Surrogate-model predictions

ZrSi (111)/NbSi2 (0001) interface by ML-predicted r2SCAN+rVV10 => work of interfacial separation 3.15 J/m^2
ZrRh3 (110)/ZnAl2O4 (100) interface by ML-predicted r2SCAN+rVV10 (remark: this method failed a lab check: work of separation) => work of interfacial separation 3.31 J/m^2
Fd-3m Ti2C(111) on P-3m1 MgBe2N2(0001) by ML-predicted r2SCAN+rVV10 (remark: this method failed a lab check: work of separation) => work of interfacial separation 3.38 J/m^2
ScPd3 (111)/Pt (100) interface by ML-predicted r2SCAN+rVV10 => work of interfacial separation 4.08 J/m^2
AlB2 (10-12)/Mo3B2 (100) interface by ML-predicted r2SCAN+rVV10 => work of interfacial separation 4.62 J/m^2
PrB6 (111)/ZnO (0001)B interface by ML-predicted r2SCAN+rVV10 (remark: this method failed a lab check: work of separation) => work of interfacial separation 1.95 J/m^2
Hf5Si3 (10-10)/TiH2 (112) interface by ML-predicted r2SCAN+rVV10 => work of interfacial separation 3.73 J/m^2
body-centered cubic W (111)/LaPd3 (111) interface by ML-predicted r2SCAN+rVV10 => work of interfacial separation 3.31 J/m^2
F-43m AlP(111)B on P-3m1 Sm2O2S(0001) by ML-predicted r2SCAN+rVV10 => work of interfacial separation 1.23 J/m^2
P63/mmc Ti3Al(0001) on Fm-3m NaCl(110) by ML-predicted r2SCAN+rVV10 (remark: this method failed a lab check: work of separation) => work of interfacial separation 0.77 J/m^2
Ca4Bi2O (001)/Ca3SnO (110) interface by ML-predicted r2SCAN+rVV10 => work of interfacial separation 0.72 J/m^2
CuAu (110)/AlAs (111)A interface by ML-predicted r2SCAN+rVV10 (remark: this method failed a lab check: work of separation) => work of interfacial separation 1.64 J/m^2
YSi (010)/Hf5Al3N (10-11) interface by ML-predicted r2SCAN+rVV10 => work of interfacial separation 2.53 J/m^2
Fm-3m Ag(100) on I4mm Pb2ZrTiO6(110) [perovskite (100)] by ML-predicted r2SCAN+rVV10 (remark: this method failed a lab check: work of separation) => work of interfacial separation 1.07 J/m^2
HfSe2 (0001)/BAs (111)A interface by ML-predicted r2SCAN+rVV10 => work of interfacial separation 0.31 J/m^2
YAg (111)/Mo (110) interface by ML-predicted r2SCAN+rVV10 => work of interfacial separation 2.92 J/m^2
P63/mmc GaSe(0001) on F-43m GaP(110) by ML-predicted r2SCAN+rVV10 => work of interfacial separation 0.21 J/m^2
Pm-3m HoTl(110) on P42/mnm CrO2(100) by ML-predicted r2SCAN+rVV10 => work of interfacial separation 3.54 J/m^2
RbLaSe2 (0001)/MnTiO3 (0001) interface by ML-predicted r2SCAN+rVV10 => work of interfacial separation 0.53 J/m^2
WSi2 (110)/Ca2AsI (0001) interface by ML-predicted r2SCAN+rVV10 (remark: this method failed a lab check: work of separation) => work of interfacial separation 0.59 J/m^2
Nb3Ge (100)/CsGeI3 (11-20) interface by ML-predicted r2SCAN+rVV10 (remark: this method failed a lab check: work of separation) => work of interfacial separation 1.73 J/m^2
Ti2C (100)/GeS (100) interface by ML-predicted r2SCAN+rVV10 (remark: this method failed a lab check: work of separation) => work of interfacial separation 2.16 J/m^2
R-3m Ti8C5(01-12) on Fddd Sc2S3(001) by ML-predicted r2SCAN+rVV10 (remark: this method failed a lab check: work of separation) => work of interfacial separation 1.4 J/m^2
TbHg (111)/Si (111) interface by ML-predicted r2SCAN+rVV10 (remark: this method failed a lab check: work of separation) => work of interfacial separation 2.79 J/m^2
V6Si5 (010)/W2C (010) interface by ML-predicted r2SCAN+rVV10 => work of interfacial separation 4.8 J/m^2
β-Co (100)/YN (100) interface by ML-predicted r2SCAN+rVV10 (remark: this method failed a lab check: work of separation) => work of interfacial separation 1.43 J/m^2
Ru5Si3 (010)/LaPt2 (100) interface by ML-predicted r2SCAN+rVV10 => work of interfacial separation 3.36 J/m^2
P6322 Ni3N(10-11) on P63/mmc Ti2AlC(0001) by ML-predicted r2SCAN+rVV10 => work of interfacial separation 4.71 J/m^2
P63/mmc Ta2GaC(0001) on P63/mmc Er(0001) by ML-predicted r2SCAN+rVV10 => work of interfacial separation 3.76 J/m^2
ZnSiN2 (010)/InF3 (10-14) interface by ML-predicted r2SCAN+rVV10 => work of interfacial separation 2.48 J/m^2
Mo(110) on HfSi(210) (FeB structure) by ML-predicted r2SCAN+rVV10 (remark: this method has passed no lab check, and failed one on pairs that react) => work of separation (WoS) 4.09 J/m^2
MoO3 (100)/RbLaO2 (0001) interface by ML-predicted r2SCAN+rVV10 => work of interfacial separation 0.61 J/m^2